ML-DFT (r2SCAN) predicts that Pd5Pb3Ge [P4mm] has a bulk modulus of 100 GPa. ML-r2SCAN+U, with HSE06's ε∞ gives cubic copper orthoborate (Cu3(BO3)2) [F-43m] a static dielectric constant of 6.9. ML-r2SCAN+rVV10 gives triclinic ZnB2O(OH)6·2H2O [P-1] an electron effective mass of 0.55 m_e. ML-DFT (r2SCAN) gives Ca6La7Mg39Sn6 [R-3m] a formation energy of -0.24 eV/atom. ML-r2SCAN+rVV10 gives AlTaO4(001) (Pbcn) with a Sr3P2O8(01-12) (R-3m) overlayer, fit 2 (remark: this method failed a lab check) a work of separation of 1.25 J/m². ML-DFT (PBEsol) predicts that the hexagonal Sn3Zr5Ge(0001) surface [P6_3/mcm] has a surface energy of 1.77 J/m2. ML-DFT (r2SCAN) gives triclinic MgLiNaGe [P-1] a static dielectric constant of 23.9. ML-r2SCAN with HSE06 band edges gives PtSi on a H-terminated diamond(110) substrate (remark: this method failed a lab check) an electron barrier of 4.91 eV. ML-hybrid DFT (HSE06) gives an interstitial H atom in beta-aluminum fluoride (remark: further charges may be stable) a transition level above valence band (0/-1) of 7.59 eV. ML-DFT (r2SCAN) predicts that rhombohedral NbScCN [R3m] has a bulk modulus of 256 GPa. ML-DFT (r2SCAN) predicts that one lanthanum and one tantalum atom with their lattice sites swapped in monoclinic lanthanum tantalate (LaTaO4) [P2/c] (charge: 0) has an energy to exchange two nearby atoms of 3.71 eV. ML-hybrid DFT (HSE06) gives the (10-14) surface of NaInO2 [R-3m] (from the bulk band edges) an ionization potential of 6.14 eV.